1. La2Hf3O9 (space group I-4m2): ML-HSE (remark: without LO-TO splitting) highest Γ-point phonon frequency 762 cm-1